A fitted model's guesses for possibly hypothetical materials (not first-principles results).

We ran ML-DFT-r2SCAN on the InTiNb(100) surface (space group Amm2, #38) and found that its adsorption energy of O by r2SCAN is -2.5 eV.

We ran ML-DFT-r2SCAN on Ga$_{3}$CoSr$_{2}$ (space group P6$_{3}$/mmc, #194) and found that its plasma frequency is 2.4 eV.

We ran ML-DFT-r2SCAN on crystalline Ag3Re on amorphous ZrO2 (remark: a learned potential made the glass; this method failed a lab check) and found that its effective work function is 4.1 eV.

We ran ML-DFT-r2SCAN on a film of SbIr on a-Al$_{2}$O$_{3}$ (remark: a learned potential made the glass; this method failed a lab check) and found that its effective work function is 4.7 eV.